compound  space group  system  theory  remark  ionization energy [eV]
Ra2Nb2O7  Cmc21  (010) surface, from the bulk band edges  ML-r²SCAN  -  6.87
monoclinic MgGe$_2$Se$_5$ (110)  No. 15  from the bulk band edges  ML-HSE  -  6.34
CaTaNF4  C2/c  (001) surface, from the bulk band edges  ML-HSE  -  8.01
monoclinic Ba$_3$Al$_6$Si$_2$O$_{16}$ (110)  No. 5  from the bulk band edges  ML-r²SCAN  -  6.74
triclinic SrMoF$_6$ (1$\bar{1}$0)  No. 2  from the bulk band edges  ML-r²SCAN  -  6.87
ZnSbAsS6  P-31c  (10-12) slab, from the bulk band edges  ML-HSE  -  6.59
cubic BaF$_2$ (111)  No. 205  from the bulk band edges  ML-HSE  -  8.96
monoclinic Ba$_3$Al$_2$Te$_6$ (001)  No. 15  from the bulk band edges  ML-HSE  -  5.05
monoclinic BaMgGe$_2$O$_6$ (110)  No. 15  from the bulk band edges  ML-r²SCAN  -  7.06
orthorhombic KBaCdPTe (100)  No. 36  from the bulk band edges  ML-r2SCAN+rVV10  -  3.82
Sr3NiNb2O9  P-3m1  (01-12) surface, from the bulk band edges  ML-HSE  -  6.28
monoclinic TbY$_3$O$_6$ (001)  No. 11  from the bulk band edges  ML-r²SCAN  4f levels left out  5.43
tetragonal Li$_5$LuV$_2$F$_{16}$ (102)  No. 112  from the bulk band edges  ML-HSE  -  8.82
YLiW2O8  P-1  (100) surface, from the bulk band edges  ML-HSE  -  8.51
tetragonal ordered AlSb$_{0.2}$As$_{0.8}$ (114)  No. 82  from the bulk band edges  ML-r2SCAN+rVV10  -  5.53
triclinic BaMg$_2$(LuO$_3$)$_2$ (010)  No. 2  from the bulk band edges  ML-r²SCAN  -  4.77
monoclinic Cs$_2$K$_4$Be$_2$O$_5$ (112)  No. 12  from the bulk band edges  ML-HSE  -  2.97
Sr2MgWO6  Fm-3m  (110) surface, from the bulk band edges  ML-HSE  -  7.12
hexagonal CsErS$_2$ (10$\bar{1}$2)  No. 194  from the bulk band edges  ML-r2SCAN+rVV10  4f levels left out  4.52
BaCa2P2  P-3m1  (0001) surface, from the bulk band edges  ML-r2SCAN+rVV10  -  3.10
KSc2Cl7  P21/c  (010) surface, from the bulk band edges  ML-HSE  -  8.48
rhombohedral Ba$_3$Al$_3$As$_5$ (10$\bar{1}$0)  No. 167  from the bulk band edges  ML-r2SCAN+rVV10  -  3.87
orthorhombic Bi$_2$ZrO$_5$ (101)  No. 62  from the bulk band edges  ML-r²SCAN  -  5.14
cubic RbBaScMoO$_6$ (110)  No. 216  from the bulk band edges  ML-HSE  -  6.98